- AgCd2InSe4 [I-42m, No. 121]: ML-HSE estimated minimum vertical gap between the valence and conduction bands 1.23 eV
- Zr2Mn4Co12P11Rh2 [I-4m2, No. 119]: ML-r²SCAN ε2 at 0.5 eV excluding the intraband (Drude) term 45.4
- InIrTe [P3m1, No. 156]: ML-r2SCAN+rVV10 DOS(EF) 0.516 per eV per atom
- CsSc2MnTe2 [Pmma, No. 51]: ML-GGA-PBEsol modulus of the electron spin polarization P(EF) 0.1 %
- La2Pd2Te [R-3m]: ML-r2SCAN+rVV10 density of states at the Fermi level 0.158 per eV per atom
- Ho3Al2Ge4 [C2/m, No. 12]: ML-r²SCAN B/G ratio 1.74
- tetragonal Cu2ZnGeSe4(101)/cubic ZnSe2(110) junction: ML-r2SCAN+rVV10 with HSE06 band edges conduction band lineup (Cu2ZnGeSe4 measured from ZnSe2) -0.75 eV
- C10H12CdN10O12 [P-1, No. 2]: ML-HSE estimated minimum vertical gap between the valence and conduction bands 4.61 eV
- Hf2PNSe [R-3m, No. 166]: ML-r2SCAN+rVV10 reflectivity at 450 nm 36.1 %
- Rh2PtZn3 [P-3m1]: ML-r²SCAN single-crystal elastic constant C12 146 GPa
- C2H8N2O2Zn2 [Cmc2_1, No. 36]: ML-r2SCAN+rVV10 shifted to the HSE06 gap direct optical absorption onset E_onset at 1 μm⁻¹ 5.36 eV
- Lu6MoO12 [R-3, No. 148]: ML-r²SCAN slope of Eg versus pressure -17 meV/GPa
- TlSbH2Br8 [C2/m, No. 12]: ML-r2SCAN+rVV10 estimated direct band gap with SOC 1.49 eV
- Sr12CdHg2S5O10 [P2_1, No. 4]: ML-r²SCAN electronic polarisability 69 Å³ per formula unit
- Ag2MoI4O14 [C2/c, No. 15]: ML-r²SCAN binding energy of the electron polaron 194 meV
- Y4PtS3 [I4/mmm, No. 139]: ML-r²SCAN shear-wave speed cs 2.78 km/s